Task: estimate the ML model of the study of adsorption in HSE06 (starting from r²SCAN's structures) result for the (110) GaZnIrCa surface (No. 12).
Answer: energy of adsorption of CO from the Heyd–Scuseria–Ernzerhof (HSE06) functional -1.67 eV

Q: What does an ML model of the study of adsorption in HSE06+D4 (starting from r²SCAN's structures) give for the (001) surface of Mg5Zn4InCu5Bi (P4/mmm)?
A: The E<sub>ads</sub>(S) from HSE06+D4 is -0.33 eV.

Task: estimate the ML-RPBE result for the (110) Mg<sub>3</sub>PbSe<sub>4</sub> surface (No. 215).
Answer: CO adsorption energy (RPBE) -0.39 eV

Q: What does ML-RPBE give for the (010) orthorhombic Ruddlesden–Popper La-4310 surface (No. 64)?
A: The CH<sub>3</sub> adsorption energy (RPBE) is 0.57 eV.

Q: What does an ML model of the study of adsorption in HSE06 (starting from r²SCAN's structures) give for the (001) Ba<sub>11</sub>As<sub>4</sub>Se<sub>5</sub> surface (No. 1)?
A: The energy of adsorption of CO from the Heyd–Scuseria–Ernzerhof (HSE06) functional is -0.54 eV.

Q: What does an ML model of the study of adsorption in HSE06 (starting from r²SCAN's structures) give for the (0001) Hg<sub>2</sub>Mo<sub>3</sub>C<sub>2</sub> surface (No. 166)?
A: The E<sub>ad</sub> of O using HSE06 is 2.45 eV.

Q: What does an ML model of the study of adsorption in HSE06+D4 (starting from r²SCAN's structures) give for the (001) Sn<sub>2</sub>AuB<sub>2</sub> surface (No. 139)?
A: The E<sub>ads</sub>(H) from HSE06+D4 is 0.10 eV.

Q: What does ML-RPBE give for the (011) Pt<sub>3</sub>Y<sub>2</sub>Si surface (No. 14)?
A: The E<sub>ad</sub> of Cl using RPBE is -2.17 eV.

Q: What does an ML model of the study of adsorption in HSE06 (starting from r²SCAN's structures) give for the (111) Ag<sub>3</sub>Sb surface (No. 221)?
A: The E<sub>ad</sub> of H using HSE06 is 0.17 eV.

Q: What does ML-RPBE give for the (101) SnIn<sub>2</sub>Mn<sub>3</sub> surface (No. 51)?
A: The E<sub>ad</sub> of H using RPBE is -0.39 eV.

Q: What does an ML model of the study of adsorption in HSE06 (starting from r²SCAN's structures) give for the (151) Co<sub>7</sub>Fe<sub>4</sub>Ga<sub>9</sub>Cr surface (No. 65)?
A: The E<sub>ad</sub> of N using HSE06 is -0.63 eV.

Task: estimate the ML-RPBE result for the (100) ScP<sub>2</sub> surface (No. 58).
Answer: CO adsorption energy (RPBE) -0.64 eV

Q: What does an ML model of the study of adsorption in HSE06+D4 (starting from r²SCAN's structures) give for the (010) SiTe<sub>2</sub>O<sub>6</sub> surface (No. 14)?
A: The E<sub>ads</sub>(H) from HSE06+D4 is 0.52 eV.

Task: estimate the ML-r²SCAN result for the (110) Pd<sub>2</sub>Y<sub>3</sub>La surface (No. 26).
Answer: E<sub>ads</sub>(N) from r2SCAN -2.95 eV

Q: What does ML-r²SCAN give for the (114) BiZn<sub>3</sub>Pt<sub>4</sub> surface (No. 139)?
A: The E<sub>ads</sub>(H) from r2SCAN is -0.44 eV.

Q: What does an ML model of the study of adsorption in HSE06 (starting from r²SCAN's structures) give for the (110) AlCuTb<sub>2</sub> surface (No. 123)?
A: The E<sub>ad</sub> of H using HSE06 is -0.86 eV.

Task: estimate the ML model of the study of adsorption in HSE06 (starting from r²SCAN+rVV10's structures) result for the (112) Al<sub>2</sub>SiMo<sub>2</sub>Os<sub>2</sub>Rh surface (No. 63).
Answer: energy of adsorption of CO from the Heyd–Scuseria–Ernzerhof (HSE06) functional -2.41 eV

Q: What does an ML model of the study of adsorption in HSE06+D4 (starting from r²SCAN's structures) give for the (021) ScSbMoO<sub>6</sub> surface (No. 51)?
A: The ΔE<sub>ads</sub>(OH) at the HSE06-D4 level is 1.15 eV.

Q: What does ML-RPBE give for the (130) surface of Na2Sr3Pd (Cmmm)?
A: The E<sub>ad</sub> of H using RPBE is -0.39 eV.

Task: estimate the ML-RPBE result for the (123) surface of Sr6Rh2Sn (Immm).
Answer: E<sub>ad</sub> of O using RPBE -1.83 eV

Q: What does ML-RPBE give for the (001) Ni<sub>4</sub>Al<sub>2</sub>Ga<sub>3</sub> surface (No. 5)?
A: The E<sub>ad</sub> of S using RPBE is -1.06 eV.

Task: estimate the ML-r²SCAN result for the (111) Fe<sub>2</sub>Ca<sub>2</sub>CP<sub>2</sub> surface (No. 12).
Answer: E<sub>ads</sub> of OOH (r2SCAN) 2.28 eV

Q: What does an ML model of the study of adsorption in HSE06+D4 (starting from r²SCAN's structures) give for the (110) FeTcTi<sub>2</sub> surface (No. 225)?
A: The E<sub>ads</sub>(N) from HSE06+D4 is -2.49 eV.

Q: What does an ML model of the study of adsorption in HSE06 (starting from r²SCAN's structures) give for the (100) Zr<sub>30</sub>Ti<sub>20</sub>Cu<sub>9</sub> surface (No. 5)?
A: The E<sub>ad</sub> of Cl using HSE06 is -3.00 eV.

Task: estimate the ML-RPBE result for the (103) Sn<sub>6</sub>Ag<sub>6</sub>Ca surface (No. 71).
Answer: OH adsorption energy (RPBE) -0.54 eV

Task: estimate the ML model of the study of adsorption in HSE06 (starting from r²SCAN's structures) result for the (100) Na<sub>7</sub>O<sub>2</sub>Br<sub>3</sub> surface (No. 139).
Answer: energy of adsorption of OH from the Heyd–Scuseria–Ernzerhof (HSE06) functional 0.44 eV

Task: estimate the ML model of the study of adsorption in HSE06 (starting from r²SCAN's structures) result for the (001) Pt<sub>12</sub>In<sub>3</sub>Cr<sub>2</sub>Zn<sub>6</sub>Mg surface (No. 19).
Answer: energy of adsorption of CO from the Heyd–Scuseria–Ernzerhof (HSE06) functional -1.20 eV

Task: estimate the ML-r²SCAN result for the (001) PdAs surface (No. 71).
Answer: E<sub>ads</sub>(O) from r2SCAN 1.23 eV

Q: What does an ML model of the study of adsorption in HSE06 (starting from r²SCAN+rVV10's structures) give for the (112) AlLi<sub>2</sub>B<sub>5</sub>O<sub>10</sub> surface (No. 14)?
A: The E<sub>ad</sub> of S using HSE06 is 0.78 eV.

Q: What does ML-RPBE give for the (110) SnMgAs<sub>2</sub> surface (No. 122)?
A: The E<sub>ad</sub> of H using RPBE is 0.03 eV.

Task: estimate the ML-RPBE result for the (11-20) Au<sub>3</sub>W<sub>9</sub>C<sub>8</sub> surface (No. 187).
Answer: E<sub>ad</sub> of H using RPBE -0.87 eV

Q: What does ML-RPBE give for the (100) SiSb<sub>2</sub> surface (No. 205)?
A: The E<sub>ad</sub> of H using RPBE is 0.25 eV.